Surrogate-model predictions

compound  method  ideal work of separation [J m-2]
P4/nmm PbClF(001) on Fd-3m MgAl2O4(100)  ML-predicted r2SCAN+rVV10  1.05
face-centered cubic Ni(111) covered by B2 ErMg(111)  ML-predicted r2SCAN+rVV10  3.32